Estimates, from a fitted model

# ML-estimated room-temperature thermal conductivity [W/(m K)]; ML-estimated bulk modulus [gigapascals]; ML-estimated enthalpy of formation from the elements [eV per atom]
Pb<sub>0.1</sub>Si<sub>0.9</sub>: 12.0, 88, 0.06
Cd<sub>0.88</sub>Be<sub>0.12</sub>Se: 2.47, 56, -0.72
B1.27Yb0.73Ge2O7: 4.69, 125, -2.5
Ag1 Cs1 Se1: 0.59, 21.5, -0.8
Ni2 O15 Se5: 3.29, 38.3, -0.9
TbSiIr4: 10.1, 233, -0.70
RbGeAsO5: 2.55, 67, -1.9
Mo1 S3: 7.9, 35.5, -0.64
Er1 H6 Rb3: 1.89, 16.7, -0.39
Al5 As2 Nd3 O18 Zn3: 1.81, 116, -2.9
Pb2 Ru1: 9.5, 86, 0.10
Cl4 Co1 Cs1: 0.83, 13.7, -1.4
Cs4 F6 Pb1: 0.430, 20.7, -2.7
Al1 Hf1 Ni1: 14.7, 154, -0.67
Ce1 O3 Rh1: 5.8, 180, -2.5
I1 Re3 Se4: 1.30, 23.5, -0.41